# Predictions of a model fitted to DFT for real and hypothetical materials (not first-principles results)

## GdAl2Ge2 (P-3m1)
ML-r2SCAN results
ρλ: 19.8 ×10⁻¹⁶ Ω m²

## Mg$_{2}$FCl$_{3}$ (R$\bar{3}$m, No. 166), chlorine interstitial, growth conditions giving the lowest defect formation energy
ML-r²SCAN+rVV10 with HSE06 band edges results
remark: further charges may be stable
defect formation energy at the valence band maximum (q = 0): 3.97 eV